* CsAg<sub>3</sub>S<sub>2</sub> in P-3m1, No. 164, at T = 300 K: ML-r2SCAN+rVV10 frequency below which heat is carried (90%) 73.8 cm-1
* As<sub>2</sub>S<sub>5</sub> in C2/m, No. 12, at T = 300 K: ML-r2SCAN+rVV10 frequency below which heat is carried (90%) 177 cm-1
* Sb<sub>2</sub>O<sub>2</sub>I<sub>6</sub> in P2<sub>1</sub>/c, No. 14: ML-r2SCAN+rVV10 shifted to the HSE06 gap onset of direct absorption at 10 per μm 2.31 eV
* Na2TiTe3 in P2: ML-r2SCAN+rVV10 shifted to the HSE06 gap onset of direct absorption at 1 per μm 1.00 eV
* Mg<sub>4</sub>TiMo<sub>3</sub>N<sub>8</sub> in P4mm, No. 99: ML-DFT (r2SCAN) resistivity times mean free path along worst axis 206 ×10⁻¹⁶ Ω m²
* Hf<sub>4</sub>ZnTa in C2/m, No. 12: ML-DFT (r2SCAN) reflectance (450 nm) 50.4 %
* Cd3Te2Cl2 in P42/nmc: ML-r2SCAN+rVV10 shifted to the HSE06 gap refractive index at long wavelengths 2.33
* BeAl<sub>2</sub>Te<sub>4</sub> in I-4, No. 82: ML-HSE06+D3 density 4.96 g/cm³